Rough figures, taken from calculations and perturbed at random

{"compound": "LaAlO3", "space_group": "No. 167", "system": "indium diffusing interstitially, rhombohedral, q=+3", "method": "approximate HSE06", "remark": "The lowest form distorts the whole of the smaller supercell, so paths through it had only the larger one's lighter search", "E_mig for 3D diffusion [eV]": 1.4}
{"compound": "monoclinic ZrO2", "space_group": "No. 14", "system": "niobium–scandium complex (NbZr–ScZr)", "method": "approximate HSE06", "trap level Et − Ev (1-/2-) [eV]": 4.97}